Estimated by a model fitted to DFT

At the estimated r2SCAN+rVV10 level, a film of fcc Au(100) on tetragonal Ti5Te4(110) shows an interfacial work of separation of 1.38 J/m².
At the estimated r2SCAN+rVV10 level, a film of MAX-phase Ti2GaN(0001) on rhombohedral Al4C3(0001) (remark: this method failed a lab check: work of separation) shows an interfacial work of separation of 2.49 J/m².
At the estimated r2SCAN+rVV10 level, I41md TaAs(001) on P63/m Nb3Se4(10-10) shows an interfacial work of separation of 2.56 J/m².
At the estimated r2SCAN+rVV10 level, P6/mmm HfB2(0001) on P-3m1 PtSe2(0001) shows an interfacial work of separation of 2.55 J/m².
At the estimated r2SCAN+rVV10 level, a film of rhombohedral RbLaS2(10-14) on cubic InP(110) shows an interfacial work of separation of 0.6 J/m².
According to estimated r2SCAN+rVV10, Cd(0001) on top of HfN(110) (rock salt structure) (remark: this method has passed no lab check, and failed one on pairs that react) has an interfacial work of separation of 2.12 J/m².
At the estimated r2SCAN+rVV10 level, a film of rhombohedral B13C2(0001) on face-centered cubic Ag(111) shows an interfacial work of separation of 2.24 J/m².
At the estimated r2SCAN+rVV10 level, a film of tetragonal GeO2(100) on hexagonal SrCuAs(10-12) shows an interfacial work of separation of 1.16 J/m².
According to estimated r2SCAN+rVV10, P63/mmc Be(10-11) on Fd-3m PrPt2(111) has an interfacial work of separation of 3.09 J/m².
According to estimated r2SCAN+rVV10, a film of cubic LaSn3(111) on tetragonal MoO2(001) has an interfacial work of separation of 1.42 J/m².
According to estimated r2SCAN+rVV10, P6/mmm YCo5(10-10) on P63/mmc Ru(10-10) has an interfacial work of separation of 4.5 J/m².
At the estimated r2SCAN+rVV10 level, a film of marcasite-type NiSb2(101) on cubic CoAl(100) shows an interfacial work of separation of 3.66 J/m².